Estimates, from a fitted model

Columns: ML-estimated lattice parameter c [Å]; ML-estimated volume per atom [Å³]
R-3c Rb6F4S, 11.14, 26.4
R-3m Bi1.5Sb0.5S1.23Se1.77, 33.51, 26.9
P63/mmc EuIn1.8B0.2P2, 14.69, 24.6
I4/mmm Sr3WFeO7, 14.05, 13.35
R-3m Li3RhN6O12, 10.35, 11.24
P4/mmm KSr2Nb3O10, 16.23, 14.23
I4/mmm Nd0.9Pr0.1ScSi, 15.21, 24.0
P4/mmm SrTi2Bi2O, 11.12, 22.3
P-3 Cs2SnSb2S6, 9.54, 30.0
P63 CuBe2AuO3F3, 9.26, 11.69
I4/mmm SrFe1.8Ni0.2As2Sn0.015, 13.41, 19.10
P4/nmm Os1.88Fe0.12As, 5.04, 14.59
R-3m NaGaS2, 17.39, 20.8
P63/mmc Mn0.94Co0.06NiGe, 5.74, 12.97
R-3c PrPt3Bi7, 11.25, 26.3
P4/nmm HfCuSb2, 8.47, 20.9
P-4c2 KNb0.9Ta0.1F6, 9.14, 16.73
P4/nmm GdSI, 11.65, 32.2
P4/nmm NdCo2As2, 9.26, 16.42
R-3 Eu0.6Sr0.4H5C3FO4, 10.96, 10.86
P63/mmc Y0.94F0.06, 7.94, 31.5
P4/mmm Nb5Pb2O9, 11.26, 13.80
P-3c1 Cd4P2O9, 8.65, 12.60
P4/mmm Yb0.8Ce0.2In5Ir, 8.57, 22.7
I4/mmm Ca0.86Sr0.14Co1.9As2, 11.17, 16.98
P63/mcm Sr5As3F, 9.46, 27.5
P-3m1 F6K2NaV, 8.51, 14.44
R-3 NiGe(BiO3)2, 10.18, 12.99
I41/a ZnC4N8H6, 9.71, 11.24
R-3m Ce0.36Ho0.64, 17.92, 32.7
R-3 Hg2SiO4, 8.94, 13.89
P63/mcm Al7Pb3O15, 9.76, 12.33